In0.5Ga0.5As0.9375Sb0.0625–Mg0.5Cd0.5S heterointerface (substrate: GaAs(110))
functional: ML-HSE06 with spin–orbit coupling
remark: this method failed a lab check
hole barrier from the first layer into the second: 2.18 eV

In0.125Ga0.875As0.1875Sb0.8125–InP0.1875As0.8125 heterointerface (substrate: InAs(001))
functional: ML-HSE06 with spin–orbit coupling
remark: this method failed a lab check
hole barrier from the first layer into the second: 0.58 eV

Al0.9375Ga0.0625As0.4375Sb0.5625–InP0.75As0.25 heterointerface (substrate: InP(001))
functional: ML-HSE06 with spin–orbit coupling
remark: this method failed a lab check
hole barrier from the first layer into the second: 0.37 eV

AlSb0.75As0.25–In0.125Ga0.875As0.8125P0.1875 heterointerface (substrate: InP(001))
functional: ML-HSE06 with spin–orbit coupling
remark: this method failed a lab check
hole barrier from the first layer into the second: 0.13 eV

Ga0.0625Al0.9375Sb–CdSe heterointerface (substrate: GaSb(001))
functional: ML-HSE06 with spin–orbit coupling
remark: this method failed a lab check
hole barrier from the first layer into the second: 1.17 eV

InAs–In0.5625Al0.4375As0.9375P0.0625 heterointerface (substrate: InAs(001))
functional: ML-HSE06 with spin–orbit coupling
remark: this method failed a lab check
hole barrier from the first layer into the second: 0.10 eV

CdTe–Cd0.75Zn0.25Te heterointerface (substrate: CdS0.25Te0.75(001))
functional: ML-HSE06 with spin–orbit coupling
remark: this method failed a lab check
hole barrier from the first layer into the second: 0.04 eV

Hg0.625Zn0.3125Mg0.0625Te/Cd0.125Mg0.875Te on CdS0.0625Te0.9375(001)
functional: ML-HSE06 with spin–orbit coupling
remark: this method failed a lab check
hole barrier from the first layer into the second: 0.88 eV